The following values are all machine-learning estimates of the named functional's results, rather than calculations or measurements. Some random noise has been added.

The table lists the ML-predicted HSE binding energy of the complex (isolated defects minus complex) for neutral defects for the W-O pair (W_i–O_i) in zinc-blende aluminium arsenide (No. 216) as about 1.1 eV.
Here the binding energy (positive if they attract) (between neutral defects) for Ag on Ge's site next to In on Si's site in zinc-blende SiGe (F-43m, an ordered alloy) is given by ML-predicted HSE as 0.9 eV.
Result for CuAu(101) on Ti-terminated aluminium diboride-structured TiB₂(0001) with 6.3 sulfur atoms per square nanometre where the two meet (remark: this method has passed no lab check, and failed one on pairs that react), ML-predicted r2SCAN+rVV10 level, work of adhesion (energy per area to part the interface into relaxed surfaces, leaving the impurity where the energy is lower): 0.8 J m⁻².
Here the incremental binding energy (separate cluster and interstitial minus the combined complex, all neutral) for an extra hydrogen atom between lattice sites added to a vacancy decorated with two Sb on adjacent substitutional sites in silicon-I is given by ML-predicted HSE as 2.7 eV.
With ML-predicted HSE, the total cluster binding energy for the vacancy-dopant cluster BMg3V in diamond-cubic germanium (remark: all defects neutral) is about 2.7 eV.
The pair binding energy (neutral pair from neutral constituents, positive if bound) for the (Nb_{i} + Si_{Ti}) complex in rutile TiO2 (P42/mnm, #136), according to ML-predicted HSE, is 0.7 eV.
The ML-predicted HSE complex binding energy (positive = bound) for neutral defects for a Hf–B defect pair (Hf$_\text{Ti}$–B$_\text{i}$) in rutile TiO$_2$ (P4$_2$/mnm) is about 0.66 eV.
System: the silver interstitial at the interface that Si(111) forms with PtGe (remark: an idealized interface); functional: ML-predicted r²SCAN; interface segregation energy: -1.7 eV.
